Machine-learning estimates for known or invented materials (not simulated directly):

When Ce$_{2}$Eu$_{5}$B$_{3}$H$_{28}$ (Immm, orthorhombic) is calculated with ML-r2SCAN, the enthalpy of formation is -0.54 eV atom⁻¹.

We ran ML-HSE06 on a Be-on-Cu antisite (BeCu) in stannite Cu$_{2}$BeSnS$_{4}$ (remark: further charges may be stable) and found that its (+1/0) donor level above the valence band is 1.11 eV.

When Ba$_{2}$GdSnO$_{2}$ (Cmm2, orthorhombic) is calculated with ML-r2SCAN, the compression modulus is 47.0 GPa.

When the (001) facet of Sb(PO$_{4}$)(OH) (P-1, triclinic) is calculated with ML-r2SCAN, the VBM depth below vacuum is 7.02 eV.

When a cubic germanium (110)/tetragonal copper gallium sulfide (110) stack is calculated with ML-r2SCAN+rVV10 with HSE06 band edges, the VBO (film relative to the substrate) is 1.25 eV.

We ran ML-r2SCAN on YScPa$_{2}$O$_{8}$ (P4/mmm, tetragonal) and found that its enthalpy of formation is -3.92 eV atom⁻¹.

When Hf3Mn3Be5Ge2Ru2O20 (Imma) is calculated with ML-r2SCAN+U, the rigidity modulus is 89 GPa.

When the (110) surface of TaNi2 (I4/mmm) is calculated with ML-r2SCAN+rVV10, the specific surface energy is 2.63 J/m².

We ran ML-r2SCAN on BaFe$_{2}$OS$_{2}$ (C2, monoclinic) (at 300 K) and found that its phonon thermal conductivity of the isotopically pure crystal is 2.58 W/m·K.

When GeTa(PO4)3 (R3c) is calculated with ML-HSE06, the enthalpy of formation is -2.37 eV atom⁻¹.

When the Ba vacancy (VBa) in BaYAuTeSe$_{2}$ (Cmcm, orthorhombic) is calculated with ML-r2SCAN+rVV10 with HSE06 band edges (remark: further charges may be stable), the (0/−1) acceptor level above the valence band is 0.00 eV.

When Na$_{2}$PrIO$_{6}$ (P2$_{1}$/c, monoclinic) is calculated with ML-r2SCAN, the enthalpy of formation is -1.81 eV atom⁻¹.

When HfZrMoNi (F-43m) is calculated with ML-r2SCAN, the enthalpy of formation is -0.21 eV atom⁻¹.

We ran ML-r2SCAN on Zr$_{6}$Ta$_{2}$C$_{3}$N$_{6}$ (Pmmm, orthorhombic) and found that its compression modulus is 272 GPa.

When monolayer h-BN on Cd(0001) is calculated with ML-r2SCAN+rVV10, the ideal work of separation (unrelaxed) is 0.32 J/m².

When amorphous Ge34Si10In22Se34 is calculated with ML-r2SCAN+rVV10 (remark: a learned potential made the glass), the formation energy per atom is -0.18 eV atom⁻¹.